A fitted model's guesses (not calculations).

ScCu on AlAs(110) was studied in ML-r²SCAN, where its interface energy equals -0.5 J/m².
Ni(001) on ZnO(10−10) (wurtzite structure) was studied in ML-r²SCAN+rVV10 with HSE06 band edges, where its electron barrier equals 0.2 eV.
Within ML-r²SCAN, LiSc2CuGaH (Im-3) is found to have a bulk modulus of 77 GPa.
Within ML-r²SCAN, Cu2MnSc (Fm-3m, #225) is found to have a plasma frequency of 5.4 eV.
Within ML-r²SCAN+rVV10, non-crystalline Pb18Se82 (remark: a learned potential made the glass) is found to have a formation energy of 0.0 eV/atom.
Within ML-r²SCAN+rVV10, the Ni(111)–1L ZrSe2 interface is found to have a unrelaxed work of separation of 1.3 J/m².
Within ML-HSE06, non-crystalline As60Ge7Se12Te21 (remark: a learned potential made the glass) is found to have a predicted gap without tail states of 1.6 eV.
Within ML-HSE06 with spin–orbit coupling, In0.75Al0.25P0.75Sb0.25/In0.625Al0.375As0.8125P0.1875 on InP(001) (remark: this method failed a lab check) is found to have an electron barrier from the first layer into the second of -0.1 eV.